Estimates for ideal, clean interfaces

We ran ML-predicted r²SCAN+rVV10 on orthorhombic Sr2SnS4(010) with an orthorhombic ScGe(010) overlayer (remark: this method failed a lab check: work of separation) and found that its work of separation is 0.9 J/m². When Fm-3m KH(110) on Pnnm FeSe2(101) is calculated with ML-predicted r²SCAN+rVV10, the work of separation is 0.4 J/m². When orthorhombic OsP2(001) with an orthorhombic Nb2C(100) overlayer is calculated with ML-predicted r²SCAN+rVV10 (remark: this method failed a lab check: work of separation), the work of separation is 4.6 J/m². When P6/mmm YB2(11-20) on P-6m2 ZrTe(10-10) is calculated with ML-predicted r²SCAN+rVV10, the work of separation is 1.2 J/m². When tetragonal K2MgH4(001) with a cubic Co2FeAl(111) overlayer is calculated with ML-predicted r²SCAN+rVV10 (remark: this method failed a lab check: work of separation), the work of separation is 0.5 J/m². We ran ML-predicted r²SCAN+rVV10 on cubic YbHg(100) with a hexagonal Be(0001) overlayer and found that its work of separation is 2.6 J/m². When orthorhombic CaCl2(010) with a hexagonal Lu(10-10) overlayer is calculated with ML-predicted r²SCAN+rVV10 (remark: this method failed a lab check: work of separation), the work of separation is 0.8 J/m². We ran ML-predicted r²SCAN+rVV10 on hexagonal AgCoO2(0001) with a tetragonal Ta5Si3(101) overlayer (remark: this method failed a lab check: work of separation) and found that its work of separation is 3.3 J/m².